Hf<sub>5</sub>S<sub>8</sub> (P6<sub>3</sub>/mmc) by ML-r²SCAN => formation energy per atom -1.7 eV atom⁻¹
copper(I) aluminate (P6<sub>3</sub>/mmc), Pd substitutional on Cu by ML-r2SCAN with HSE06 band edges (remark: further charges may be stable) => (0/+1) donor level above the valence band 0.9 eV
Mn<sub>2</sub>Al<sub>21</sub>Cr<sub>3</sub>Ga<sub>14</sub> (R3m) by ML-r²SCAN => incompressibility 88 GPa
Ba<sub>3</sub>RaZr<sub>2</sub>F<sub>16</sub> (P-1) by ML-r²SCAN => formation energy per atom -3.9 eV atom⁻¹
La2CoSi7Ir12 (P3m1) by ML-r²SCAN => estimated E<sub>g</sub> 0.0 eV
MnCu3 (Cmcm) by ML-r²SCAN => formation energy per atom 0.0 eV atom⁻¹
MgZr4Pd (P4/mmm) by ML-r²SCAN => incompressibility 92 GPa
Ra<sub>16</sub>V<sub>6</sub>Bi<sub>8</sub>S<sub>15</sub>O<sub>34</sub> (P-1), S vacancy migration, ion charge: -2, path: the easiest by ML-r2SCAN on a learned potential's paths => diffusion energy barrier 1.1 eV
NbPt2 on AlSb(110) by ML-r²SCAN => interface energy per unit area 0.2 J/m^2
amorphous GeSbSe (atomic ratio Ge:Sb:Se = 18:10:72) by ML-r2SCAN+rVV10 (remark: a learned potential made the glass) => formation energy relative to the pure elements -0.1 eV atom⁻¹
ZnTe(110) contacted by Pt<sub>3</sub>Sn by ML-r2SCAN with HSE06 band edges (remark: this method failed a lab check) => electron barrier height 1.2 eV
Pa<sub>4</sub>Ti<sub>2</sub>S<sub>9</sub> (R-3c) by ML-HSE => estimated E<sub>g</sub> 0.1 eV
Pb(111)–Hf-terminated SrHfO<sub>3</sub>(010) (orthorhombic perovskite type) interface by ML-r2SCAN+rVV10 (remark: this method failed a lab check) => work of separation W<sub>sep</sub> 0.6 J/m^2
Hg<sub>x</sub>Cd<sub>1−x</sub>Se (x = 0.25)/CdS<sub>0.375</sub>Se<sub>0.375</sub>Te<sub>0.25</sub> (substrate: GaSb(001)) by ML-HSE06 + SOC (remark: this method failed a lab check) => conduction-band edge of CdS<sub>0.375</sub>Se<sub>0.375</sub>Te<sub>0.25</sub> above that of Hg<sub>0.25</sub>Cd<sub>0.75</sub>Se 0.5 eV
Ti<sub>16</sub>Nb<sub>4</sub>V<sub>3</sub>SbO<sub>8</sub> (C2/c) by ML-r²SCAN => estimated E<sub>g</sub> 0.0 eV
KCrAs<sub>2</sub>OSe<sub>6</sub> (C2) by ML-r2SCAN+rVV10 => incompressibility 22 GPa